Machine-learning estimates, not calculations

Fm-3m Cu(111) on R-3 BiI3(0001) by ML-estimated r2SCAN+rVV10 (remark: this method failed a lab check: work of separation) => interfacial work of separation 0.57 J m⁻²
R-3m PdCoO2(0001) on Pmmn Cu3Al(001) by ML-estimated r2SCAN+rVV10 => interfacial work of separation 4.72 J m⁻²
fcc Co(100) grown on TiSi(110) by ML-estimated r2SCAN+rVV10 => interfacial work of separation 4.13 J m⁻²
LaRh2(100) grown on TiRu(110) by ML-estimated r2SCAN+rVV10 => interfacial work of separation 3.71 J m⁻²